Machine-learning estimates, not calculations

ML-estimated HSE06 predicts that Te on O's site next to Ti on In's site in bixbyite In2O3 has a complex binding energy, Te_O(+4) + Ti_In(+1) → Te_O–Ti_In(+5) of -0.46 eV. surrogate HSE06 predicts that a nearest-neighbor pair of substitutional Ti on the Hf sublattice and a Re atom occupying a Zr site in Hf0.5Zr0.5O2 in hafnia's polar orthorhombic form, with Hf and Zr in alternate (001) planes has a binding energy of the +3 complex of 0.29 eV. surrogate HSE06 predicts that Hf on Ga's site next to Mo on Ga's site in β-Ga2O3 (remark: shallow levels aren't counted) has a +2/+1 level, VBM-referenced of 2.75 eV. ML-predicted HSE06 gives Al on Ge's site next to vanadium (V, which isn't a vacancy) on Si's site in zinc-blende SiGe (F-43m) (an ordered alloy) an association energy for Al_{Ge}[-1] + vanadium_{Si}[+1] -> (Al_{Ge}-vanadium_{Si})[0] (energy released on pairing) of 0.54 eV. ML-HSE06 gives Al on W's site next to interstitial O in 2H-WSe2 (P63/mmc) a binding energy (positive if they attract) (Fermi level at the conduction band's bottom) of -0.17 eV. ML-predicted HSE06 predicts that Y on B's site next to interstitial Na in h-BN (P63/mmc) (remark: shallow levels aren't counted) has a CBM-referenced depth of ε(+2/+1) of 5.5 eV. estimated HSE06 predicts that the 1NN complex of the Ag_Cd substitutional defect with S substituting for Te in zinc-blende CdTe (remark: shallow levels aren't counted) has a 0/-1 transition level relative to the CBM (downward) of 1.36 eV. ML-HSE06 predicts that a complex of a single Ge atom replacing Zn and a single F atom replacing S at nearest-neighbour separation in sphalerite (ZnS) has a binding energy (positive if they attract) (between neutral defects) of 1.28 eV. ML-HSE06 gives an aluminum atom occupying a zirconium site paired with boron in place of one zirconium atom in monoclinic ZrO2 a reaction energy gain for Al_Zr(+1) + B_Zr(+1) → Al_Zr–B_Zr(+2) of 1.56 eV. ML-predicted r2SCAN gives interstitial In atoms, q = +3 in LiTaO3 (rhombohedral) a migration barrier of 2.11 eV. ML-estimated HSE06 predicts that Be on Sc's site next to interstitial H in cubic Sc2O3 (remark: shallow levels aren't counted) has a +2/+1 thermodynamic level (from VBM) of 0.58 eV. ML-estimated HSE06 predicts that the first-neighbour pair formed by Ag at a site normally held by Si and Al on the Si sublattice in 4H-SiC (P63mc) (remark: shallow levels aren't counted) has a distance of the -3/-4 level below the conduction band of 0.15 eV. ML-r2SCAN predicts that the Si interstitial carrying total charge +2 in rutile TiO2 has a long-range migration barrier of 1.03 eV. surrogate r2SCAN predicts that hafnium hopping via vacancies in GaSb (F-43m) (zinc-blende, on Ga's site, paired with a vacancy of Ga, charge -1) has a migration barrier of 1.85 eV. ML-estimated HSE06 gives Nb occupying one Al site directly beside Si at a site normally held by Al in wurtzite AlN (P63mc) (remark: shallow levels aren't counted) a transition level above valence band (+1/0) of 4.74 eV. surrogate r2SCAN predicts that the +1 state of Nb on interstitial sites in zinc-blende ZnTe has a migration barrier of 1.13 eV. ML-predicted HSE06 gives the Li_i-O_i pair in monoclinic HfO2 a complex binding energy, Li_i(+1) + O_i(0) → Li_i–O_i(+1) of 0.25 eV. ML-estimated HSE06 predicts that a nearest-neighbor pair of P in place of one O atom and Ga on the O site in α-Al2O3 has a binding energy when E_F lies at mid-gap of 2.38 eV. surrogate HSE06 gives the nearest-neighbour configuration of the Sb-on-Sn substitution and one Ca atom in place of a host Sn atom in rutile SnO2 a binding energy in the neutral charge state of 2.69 eV. ML-estimated HSE06 predicts that Ca on Y's site next to interstitial vanadium (V, which isn't a vacancy) in cubic Y2O3 (Ia-3) has an association energy (positive = bound) for neutral defects of 4.46 eV. ML-r2SCAN predicts that Cl_O + V_O complex in the +1 charge state in tetragonal SrTiO3 has a migration barrier of 2.08 eV. estimated HSE06 predicts that W replacing a Ga atom paired with the Ga vacancy in CuAu-I ordered InGaAs2 (P-4m2) (an ordered alloy) has a fixed-charge binding energy (q = -1) of 1.2 eV. ML-predicted HSE06 predicts that C on Ca's site next to a vacancy of Ca in CaF2 (Fm-3m) (remark: shallow levels aren't counted) has a ε(+3/+2) − E_V of 0.43 eV. estimated HSE06 gives the Mo monovacancy immediately neighbouring Na at an interstitial site in bulk 2H-MoS2 (remark: shallow levels aren't counted) a position of the -1/-2 level above the VBM of 0.86 eV. surrogate r2SCAN predicts that mobile interstitial Sb, q = -1 in zinc-blende ZnSe has a migration barrier of 0.68 eV. ML-estimated HSE06 predicts that a single Zn interstitial directly beside Al on the Zn sublattice in wurtzite ZnO has a neutral-state association energy of -0.68 eV. estimated HSE06 predicts that a Ta_Ga substitution beside Mn at a Ga site in zinc-blende GaAs has an energy released by the reaction Mn_Ga(-1) + Ta_Ga(+1) → Mn_Ga–Ta_Ga(0) of 0.52 eV. estimated r2SCAN predicts that S on O moving with a neighbouring V_O with charge +2 in ZrSiO4 (zircon-type) has a migration barrier of 2.36 eV. ML-predicted HSE06 gives one O atom in an interstitial position as a nearest neighbour of Mn at an interstitial site in c-Si a defect-pair binding energy for Mn_i(+2) + O_i(0) → Mn_i–O_i(+2) of 0.62 eV. ML-predicted HSE06 gives the interstitial Sb atom, q = -1 in C (Fd-3m) (diamond-cubic) a migration barrier of 5.87 eV. ML-estimated r2SCAN gives the +1 state of As atom at an interstitial site in rock-salt MgO a kinetic barrier to long-range diffusion of 1.16 eV. surrogate HSE06 gives the Zn_Si substitutional defect directly beside an extra H atom between lattice sites in HfSiO4 (I41/amd) (remark: shallow levels aren't counted) a +1/0 level relative to the VBM of 0.89 eV.